Rough figures, taken from calculations and perturbed at random

{"formula": "diamond cubic silicon", "sg": "Fd-3m", "case": "Ga–Na defect pair (Ga(Si)–Na(i))", "xc": "approximate DFT-HSE06", "pairing energy for neutral defects (> 0 is attractive) [eV]": 2.06}
{"formula": "monoclinic HfO2", "sg": "P21/c", "case": "interstitial N next to interstitial N", "xc": "approximate DFT-HSE06", "remark": "N_i can rearrange into a lower defect", "pairing energy for (N(i)-N(i))^{-2} from N(i)^{-1} + N(i)^{-1} (> 0 is attractive) [eV]": 2.06}
{"formula": "monoclinic gallium oxide", "case": "C–Cl defect pair (C(O)–Cl(O))", "xc": "approximate DFT-HSE06", "pairing energy for neutral defects (> 0 is attractive) [eV]": 0.93}